A fitted model's guesses for known or invented materials.

ML-r2SCAN+rVV10 predicts that a dilute Hf impurity in Ca (R-3m, #166) has a heat of solution from its element of 1.3 eV.
ML-HSE06 gives GdWN3 (P-1, #2) a predicted band gap of 2.7 eV.
ML-r2SCAN gives non-crystalline Si0.73Ta0.27O1.772N0.242 (remark: a learned potential made the glass) a predicted gap with tail states of 2.9 eV.
ML-r2SCAN gives non-crystalline Si0.79Al0.21O1.573N0.215 (remark: a learned potential made the glass) a static dielectric constant of 4.9.
ML-HSE06 gives the point defect Cl(O) in C8H8O2 (P21/c, #14) (remark: further charges may be stable) a transition level above valence band (+1/0) of 1.9 eV.
ML-r2SCAN gives HfSb on amorphous ZrO2 (remark: a learned potential made the glass) a unrelaxed work of separation of 1.9 J/m².
ML-r2SCAN gives YHf2VO8 (I222, #23) (for T = 300 K) an isotopically pure lattice thermal conductivity of 2.8 W/(m K).
ML-r2SCAN+rVV10 predicts that non-crystalline (B2O3)0.342(MgO)0.456(GeO2)0.201 (remark: a learned potential made the glass) has a formation energy of -2.5 eV/atom.
ML-r2SCAN+rVV10 gives non-crystalline (SnO2)0.503(SiO2)0.354(Ga2O3)0.143 (remark: a learned potential made the glass) a Young's modulus of 96 GPa.
ML-r2SCAN+rVV10 and HSE06 gives SrCaBr4 (P2/m, #10) an electronic permittivity of 3.0.
an ML model of the study of a defect (r2SCAN, against HSE06's band edges) predicts that the point defect Li(i) in Zn2HfO4 (C2/m, #12) (remark: further charges may be stable) has a defect's formation energy in mid-gap, under the growth that favours it of -0.4 eV.
ML-r2SCAN+rVV10 with HSE06 band edges gives the single-layer h-BN/Bi(01-12) interface (remark: this method failed a lab check) an electron barrier of 2.9 eV.
ML-HSE06+SOC gives a CdTe0.25S0.75/AlSb0.3125As0.6875 heterostructure on a (001) GaAs0.5Sb0.5 substrate (remark: this method failed a lab check) an electron barrier from the first layer into the second of 0.9 eV.
ML-PBEsol gives Y4CN2 (P4122, #91) a formation energy of -1.2 eV per atom.
ML-HSE06+SOC predicts that a Ge/Ge0.53125Si0.46875 heterostructure on a (110) GaAs substrate (remark: this method failed a lab check) has an electron barrier from the first layer into the second of -0.1 eV.
ML-r2SCAN gives NiPt on amorphous HfO2, with 4.5 interfacial O atoms per nm² (remark: a learned potential made the glass) a unrelaxed work of separation of 2.3 J/m².